Surrogate-model predictions

NbSi2(0001) on top of LaOF(101) | estimated r2SCAN+rVV10 (remark: this method failed a lab check: work of separation) | work of interfacial separation: 1.32 J/m2
Cu3VS4(100) on top of SrTiN2(001) | estimated r2SCAN+rVV10 | work of interfacial separation: 1.32 J/m2
SiTe2(01-11) on top of TlBr(110) | estimated r2SCAN+rVV10 (remark: this method failed a lab check: work of separation) | work of interfacial separation: 0.22 J/m2
rhombohedral InSe(0001) on top of PbS(100) | estimated r2SCAN+rVV10 | work of interfacial separation: 0.27 J/m2